ML-DFT (r2SCAN) gives Y2Mo9Ga8 in R-3m an electronic DOS g(EF) of 0.55 per eV per atom.
ML-DFT (r2SCAN) predicts that La4PtSn3 in Pmm2 has an electronic DOS g(EF) of 0.7 per eV per atom.
ML-DFT (r2SCAN) predicts that Y2Ga5Ag4Pd3Pt in Immm has an electronic DOS g(EF) of 0.43 per eV per atom.
ML-DFT (r2SCAN) predicts that Fe3CoMg in P213, no. 198 has an electronic DOS g(EF) of 0.60 per eV per atom.